# Machine-learning estimates for materials that may not exist

Calculations on NaKPd2F6 (R3) with ML-r2SCAN yield an estimated bandgap energy of 1.99 eV.

Calculations on Y2MnS4 (Fd-3m) with ML-rev-vdW-DF2 yield an estimated bandgap energy of 1.32 eV.